# Properties predicted by machine learning for known or invented materials

With ML-r2SCAN meta-GGA, we obtain for Pd3PtAu4 in I4/mmm an E_f of -0.05 eV atom⁻¹.